Nd3Lu (Pm-3m), neutral Nd vacancy, Nd-rich; ML-r2SCAN; defect formation energy 1.57 eV
ZrPd2As2 (I4/mmm), neutral Pd vacancy, under palladium-rich conditions; ML-r2SCAN; defect formation energy 0.15 eV
LaRu2Pt2 (I4/mmm), neutral Ru vacancy, under ruthenium-rich conditions; ML-r2SCAN; defect formation energy 0.33 eV
CrSi23O48 (C2), neutral O vacancy, O-rich; ML-r2SCAN; defect formation energy 3.54 eV